Output of a DFT surrogate for possibly hypothetical materials (not calculations):

interface between Sb(0001) and berlinite-structured GaPO4(01−12) / ML-r2SCAN+rVV10 (remark: this method failed a lab check) / work of separation 0.29 J/m²
interface between Ag(001) and fluorite-structured CeO2(111) / ML-r2SCAN+rVV10 (remark: this method failed a lab check) / work of separation 0.93 J/m²
Hf(0001) on CaTiO3(001) (orthorhombic perovskite structure) / ML-r2SCAN+rVV10 (remark: this method failed a lab check) / work of separation 2.50 J/m²
interface between Au(001) and C-ended antiperovskite-structured Ti3AlC(001) / ML-r2SCAN+rVV10 (remark: this method failed a lab check) / work of separation 3.04 J/m²
Cu(001) on KBr(110) (rock salt structure) / ML-r2SCAN+rVV10 (remark: this method failed a lab check) / work of separation 0.49 J/m²
Rh(111) on LiGaO2(100) (β-NaFeO2 structure) / ML-r2SCAN+rVV10 (remark: this method failed a lab check) / work of separation 2.05 J/m²
Pb(111) on AlF3(10−10) (rhombohedral trifluoride structure) / ML-r2SCAN+rVV10 (remark: this method failed a lab check) / work of separation 0.19 J/m²
interface between Pt(001) and tugarinovite-structured MoO2(100) / ML-r2SCAN+rVV10 (remark: this method failed a lab check) / work of separation 1.90 J/m²
interface between Rh(001) and B-ended aluminium diboride-structured HfB2(0001) / ML-r2SCAN+rVV10 (remark: this method failed a lab check) / work of separation 5.68 J/m²
interface between CuPd(110) and zircon-structured ZrSiO4(100) / ML-r2SCAN+rVV10 (remark: this method failed a lab check) / work of separation 0.99 J/m²
interface between Hf(0001) and ruthenium diboride-structured OsB2(210) / ML-r2SCAN+rVV10 (remark: this method failed a lab check) / work of separation 4.81 J/m²
interface between RuAl(110) and monazite-structured LaPO4(010) / ML-r2SCAN+rVV10 (remark: this method failed a lab check) / work of separation 0.69 J/m²
interface between La(111) and Mo-ended tungsten carbide-structured MoC(0001) / ML-r2SCAN+rVV10 (remark: this method failed a lab check) / work of separation 2.90 J/m²
interface between Pt(111) and β-NaFeO2-structured MgSiN2(100) / ML-r2SCAN+rVV10 (remark: this method failed a lab check) / work of separation 2.58 J/m²
interface between Zn(0001) and calcium hexaboride-structured LaB6(111) / ML-r2SCAN+rVV10 (remark: this method failed a lab check) / work of separation 1.06 J/m²
interface between Ta(110) and CrB-structured NbB(111) / ML-r2SCAN+rVV10 (remark: this method failed a lab check) / work of separation 4.97 J/m²